Approximate values from a learned model (not first-principles results)

compound  space group  functional  E_f [eV per atom]
Sr4MnTiO8  Cmmm  ML-r²SCAN+U  -3.09
Ca2WO4S  Pna21  ML-r2SCAN  -2.69
LaO(NO3)  Cm  ML-r²SCAN+rVV10  -1.80
ZrMgAu  P63/mmc  ML-r2SCAN  -0.47
Ca2AlIr4Co3  P-4m2  ML-r2SCAN  -0.33
La6CrGa2Ni10Ge2  P-3m1  ML-r2SCAN  -0.44
La7Y2NbN10  C2/m  ML-r2SCAN  -1.56
Ti2Zn2C  C222  ML-r2SCAN  -0.51
Yb7In3C2  Cmmm  ML-r2SCAN  -0.44
Ga7Re(InF4)8  Cm  ML-HSEsol  -2.39
Cu2CoGeO4  P31c  ML-r²SCAN+U  -1.18
xanthoconite (Ag3AsS3)  -  ML-r2SCAN  -0.14
Cu7Ge2  P-31m  ML-r2SCAN  0.06
Nb4Zn2GaCu7  Cmmm  ML-r2SCAN  -0.07
LaZr4Te6  Cmcm  ML-r²SCAN+rVV10  -1.22
Pt2AgSe3  P-3m1  ML-r2SCAN  -0.37